Estimated by a model fitted to DFT

Q: What does ML-r2SCAN+rVV10 give for WC(10-10) on Nb2B3(010)?
A: The work of separation is 5.07 J m-2.

Task: estimate the ML-r2SCAN+rVV10 result for YCuS2(101) on SnO(001).
Answer: work of separation 0.52 J m-2

Task: estimate the ML-r2SCAN+rVV10 result for Im-3m V(100) on F-43m InP(100) (remark: this method failed a lab check: work of separation).
Answer: work of separation 3.63 J m-2

Q: What does ML-r2SCAN+rVV10 give for PtTe(0001) on InS(101) (remark: this method failed a lab check: work of separation)?
A: The work of separation is 0.44 J m-2.